Estimates for ideal, clean interfaces

P-3m1 SnSe2(0001) on I4/mmm Ca4P2O(001) / ML-predicted r2SCAN+rVV10 / ideal work of separation (W_sep) 0.6 J m-2